Estimates from a network trained on simulations for materials that may not exist (not first-principles results):

LaIr2Si2 (P21/c), (013) surface; ML-DFT (r2SCAN); E_vac − E_F: 3.93 eV
non-crystalline BSiON (24.8 at.% B, 15.8 at.% Si, 40.4 at.% O and 19 at.% N); ML-r2SCAN+rVV10 (remark: a learned potential made the glass); density: 2.12 g/cc
CsSbS2 (Pnma, orthorhombic), Cs/Sb site exchange, charge: 0; ML-r2SCAN+rVV10; energy cost of swapping two nearby atoms: 1.38 eV
BaZr0.5Sn0.5O3/BaZr0.5Ti0.5O3 on SrTiO3(001); an ML model of a dielectric-dependent hybrid + spin-orbit coupling (remark: this method failed a lab check); valence band offset ΔE_v (positive if lower in BaZr0.5Ti0.5O3): -0.36 eV
(001) HfSnMoTe6 surface (Pm, monoclinic); ML-r2SCAN+rVV10; E_vac − E_F: 5.02 eV
Zn2RuWO6 (R3, rhombohedral); ML-hybrid DFT (HSE06); estimated electronic band gap: 2.00 eV
PtCu2Si4 (C2/m, monoclinic); ML-r2SCAN+rVV10; bulk modulus: 145 GPa
film of BaO(100) (Fm-3m) on MgAl2O4(110) (Fd-3m); ML-r2SCAN+rVV10 with HSE06 band edges; valence band offset ΔE_v (positive if lower in MgAl2O4): 2.28 eV
CsCa2IO6 (P21/c, monoclinic); ML-DFT (r2SCAN) (remark: without LO-TO splitting); highest phonon wavenumber at q = 0 (without LO–TO splitting): 735 cm-1
amorphous Si43Te13Se44; an ML model of a learned potential; density: 3.35 g/cc
CuMg2GaS4 (I-42m, tetragonal), temperature: 300 K; ML-DFT (r2SCAN); phonon thermal conductivity of the isotopically pure crystal: 7.2 W/m·K
FrDySe2 (R-3m, rhombohedral), substitutional O on the Se site (O_Se), in the growth regime where the defect forms most readily; ML-r2SCAN+rVV10 with HSE06 band edges (remark: further charges may be stable); midgap formation energy: 1.05 eV
film of AuIn2 on β-Ga2O3(010); ML-r2SCAN with HSE06 band edges (remark: this method failed a lab check); Schottky barrier height for electrons: 0.81 eV
amorphous Ta51Cr49 oxide; ML-DFT (r2SCAN) (remark: a learned potential made the glass); DC dielectric constant: 16.1
interface of InxGa1−xAs (x = 0.125) with Al0.25Ga0.75As0.8125P0.1875 (substrate: GaAs(001)); ML-HSE06 + spin-orbit coupling (remark: this method failed a lab check); valence band offset ΔE_v (positive if lower in Al0.25Ga0.75As0.8125P0.1875): 0.26 eV
Pnma Cr3C2(100) on P-3m1 Rb2PtC2(10-10); ML-r2SCAN+rVV10 with HSE06 band edges (remark: this method failed a lab check); Schottky barrier height for electrons: 0.52 eV
(111) Tl5Zn2Te5 surface (C2/m, monoclinic); ML-r2SCAN+rVV10; surface formation energy: 0.31 J/m^2
interface of PbSnxTi1−xO3 (x = 0.5) with AgNbO3 (substrate: SrTiO3(001)); an ML model of a dielectric-dependent hybrid + spin-orbit coupling (remark: this method failed a lab check); valence band offset ΔE_v (positive if lower in AgNbO3): -0.01 eV
interface of InxAl1−xAs (x = 0.1875) with ZnxMg1−xSe (x = 0.875) (substrate: GaAs(001)); ML-HSE06 + spin-orbit coupling (remark: this method failed a lab check); valence band offset ΔE_v (positive if lower in Zn0.875Mg0.125Se): 0.73 eV
Cd2CoCr3S8 (R-3m, rhombohedral); ML-DFT (r2SCAN); valence-band hole effective mass: 3.3 m_0
Cu2WMoO8 (P1, triclinic); ML-DFT (r2SCAN); electron band mass: 8.1 m_0
(001) CsBa6SiGe4S16 surface (P42/mnm, tetragonal); ML-DFT (r2SCAN); ionization potential (IP): 3.84 eV
film of ZrIr3 on Si(110), with Al segregation; ML-r2SCAN with HSE06 band edges (remark: this method failed a lab check); Schottky barrier height for electrons: 0.59 eV
Ag2CdSnO2S2 (C2, monoclinic); ML-r2SCAN+rVV10; bulk modulus: 67 GPa
V2Te3O14 (C2, monoclinic); ML-r2SCAN+rVV10; shear modulus: 53 GPa
non-crystalline AlGeON (38.8 at.% Al, 5.3 at.% Ge, 30.2 at.% O and 25.7 at.% N); ML-r2SCAN+rVV10 (remark: a learned potential made the glass); Young's modulus: 189 GPa
ZrH2 (zirconium dihydride) (C2/m, monoclinic); ML-DFT (r2SCAN); electron-phonon resistivity at 300 K: 23.2 μΩ-cm
amorphous Si61Hf26Sr13 oxynitride with 39% N; ML-r2SCAN+rVV10 (remark: a learned potential made the glass); density: 4.82 g/cc
Ba3Cu2Co4 (C2/m, monoclinic); ML-DFT (r2SCAN); estimated electronic band gap: 0.00 eV
Ca3MgGe12W4O36 (Pnnn); ML-HSE06 with spin-orbit coupling where it matters, over all directions; electron band mass: 1.50 m_0
Cs3Ti2Cl9 (Cmc21); ML-r2SCAN+U+rVV10; estimated electronic band gap: 1.57 eV
(11-20) YZrSi3Ru surface (R3m, rhombohedral); ML-DFT (r2SCAN); E_vac − E_F: 4.18 eV